Neural-network predictions for known or invented materials (not calculations):

Calculations on Sr5Te4As6Se4S6 (I4) with ML-r²SCAN+rVV10 shifted to the HSE06 gap yield an onset of direct absorption at 10 per μm of 1.8 eV. Calculations on CrClPt2 (I4/mmm) with ML-r2SCAN meta-GGA yield a states at the Fermi level of 0.50 per eV per atom. Calculations on monoclinic Y2PNi6 (C2/m) with ML-r2SCAN meta-GGA yield a rms Fermi velocity of 2.6 ×10⁵ m/s. Calculations on amorphous Hf51Al49 oxide with ML-r²SCAN+rVV10 (remark: a learned potential made the glass) yield a mean coordination of the cations of 5.6. With ML-r²SCAN+SOC, we obtain for rhombohedral Bi3AlLa3P (R3c) a valence spin splitting of 11.0 meV. Calculations on orthorhombic AuPtLa (Pmma) with ML-r2SCAN meta-GGA yield a permittivity at 633 nm (ε2) of 14. With ML-r2SCAN meta-GGA, we obtain for orthorhombic SnCuCrBa5As3 (Cmmm) an interband ε2 (0.5 eV) of 5. Calculations on tetragonal CdSr2O4 (I4_1/amd) with ML-r2SCAN meta-GGA yield an elastic constant (C13) of 62 GPa. With ML-r²SCAN+rVV10, we obtain for rhombohedral In4ZnAs4Se (R3m) (at T = 300 K) a four phonon percent of heat carrying phonons scattering of 19. Calculations on antiperovskite Sr3PN (Pm-3m) with ML-r2SCAN meta-GGA yield a distance to the next conduction band of 0.1 eV. With ML-r2SCAN meta-GGA, we obtain for monoclinic TlNa2P2Br7 (C2/c) a predicted least direct gap of 3.0 eV. With ML-r2SCAN meta-GGA, we obtain for tetragonal Al2ZnSc (P4/mmm) a highest plasma frequency of 5.7 eV. With ML-r2SCAN meta-GGA, we obtain for CaCo2TiO6 (R3) a largest clamped film e31f of 1.0 C/m². Calculations on tetragonal EuKFr2F6 (I4/m) with ML-r²SCAN shifted to the HSE06 gap yield a refractive index at 589 nm (along c) of 1.5. Calculations on monoclinic NiAgPO4 (P2_1/c) with ML-r²SCAN+rVV10 yield a lead of parallel spins over the best other order of -5 meV per magnetic atom. With ML-r2SCAN meta-GGA, we obtain for tetragonal Zn3Pt2Ga (P4/mmm) a reflectance (450 nm) of 58 %.